Predictions of a model fitted to DFT

When the La-Mg-Zn-Pd compound La3Mg3Zn4Pd8 (C2/m, no. 12) is calculated with ML-DFT-r2SCAN, the bulk modulus B is 90 GPa.